Values estimated by a neural network for possibly hypothetical materials

MgTiN₂ (magnesium titanium nitride) in #62, 300 K
functional: ML-r²SCAN
lattice thermal conductivity without isotope scattering: 19.5 W/mK